Surrogate-model predictions for real and hypothetical materials:

the NaLuF₄ (112) surface (I4₁/amd) was studied in ML-r²SCAN, where its ionization potential equals 8.8 eV.
hexagonal Nb₂AlC(0001)/α-Zn₂SiO₄(213̄1) was studied in ML-r2SCAN+rVV10 with HSE06 band edges (remark: this method failed a lab check), where its Φ_Bn equals 0.8 eV.